Estimated by a model fitted to DFT

Crystal & Symmetry & Case & Method & Result \\
\hline
TaN & P-6m2 & As_Ta–V_Ta complex, WC-type & estimated r2SCAN & kinetic barrier to long-range diffusion 3.36 eV \\
GaP & F-43m & Sb migration by the interstitial mechanism, zinc-blende, charge +3 & estimated HSE06 & migration energy 1.64 eV \\
ZnS & F-43m & interstitial Ge atom [+4], zinc-blende & ML-estimated r2SCAN & migration barrier 1.85 eV \\
ZnTe & F-43m & Zn-site Sr with an adjacent Zn vacancy, q = -2, zinc-blende & ML-HSE06 & migration barrier 1.67 eV \\
wurtzite ZnO & - & migration of the vanadium interstitial, net charge +5 & estimated DFT (r2SCAN) & migration barrier 1.54 eV \\
zinc-blende BAs & - & +3 state of Mo_B–V_B pair & ML-HSE06 & migration barrier 4.06 eV \\
C & Fd-3m & iodine hopping via vacancies, diamond-cubic, on C's site, paired with a vacancy of C, charge +1 & ML-HSE06 & migration barrier 10.49 eV \\
rock-salt MgO & - & +1 state of O-site Cl with an adjacent O vacancy & ML-estimated r2SCAN & diffusion barrier 4.62 eV \\
orthorhombic YF3 & - & diffusing Ga interstitials [+1] & ML-r2SCAN & migration energy 0.88 eV \\
wurtzite BeO & - & interstitial Fe in charge state +2 & estimated r2SCAN & long-range migration barrier 1.7 eV \\
GeO2 & P42/mnm & migration of interstitial Pt, rutile, charge +2 & ML-r2SCAN & migration enthalpy 1.19 eV \\
SiC & - & substitutional Ni on the Si sublattice diffusing with a Si vacancy with charge +1, 3C & surrogate r2SCAN & diffusion barrier 4.86 eV \\
Si3N4 & P63/m & vanadium migration by the interstitial mechanism, β-phase, charge +1 & ML-predicted DFT-r2SCAN & migration barrier 0.56 eV \\
MoS2 & P63/mmc & interstitial aluminum diffusion, bulk 2H, charge +3 & ML-predicted HSE06 & migration barrier 1.25 eV \\
ZnSe & F-43m & substitutional Si on the Zn sublattice diffusing with a Zn vacancy in charge state -2, zinc-blende & estimated HSE06 & rate-limiting migration barrier 1.66 eV \\
HfO2 & Pca21 & interstitial aluminum diffusion, polar orthorhombic, charge -1 & ML-r2SCAN & migration barrier 1.57 eV \\
Si & Fd-3m & Br migration by the vacancy mechanism, diamond-cubic, on Si's site, paired with a vacancy of Si, charge 0 & ML-r2SCAN & migration barrier 1.78 eV \\
cuprite Cu2O & - & Br in interstitial configuration in the -1 charge state & estimated r2SCAN & migration barrier 0.25 eV \\
CdTe & F-43m & mobile interstitial P in the 0 charge state, zinc-blende & ML-estimated HSE06 & diffusion barrier 0.62 eV \\
In0.5Ga0.5As, with In and Ga in alternate (001) planes (the real alloy is mostly random) & - & 0 state of the interstitial Pt atom & ML-predicted HSE06 & migration energy 0.51 eV \\
Si2N2O & Cmc21 & Hf migration by the interstitial mechanism, orthorhombic, charge 0 & surrogate r2SCAN & rate-limiting migration barrier 1.18 eV \\
rutile TiO2 & - & Bi_int, q = +5 & surrogate HSE06 & migration barrier 1.84 eV \\
AlAs & F-43m & P migration by the interstitial mechanism, zinc-blende, charge +3 & estimated r2SCAN & migration barrier 1.41 eV \\
GaN & P63mc & Pd_int in charge state +1, wurtzite & estimated r2SCAN & hopping barrier for long-range diffusion 0.65 eV \\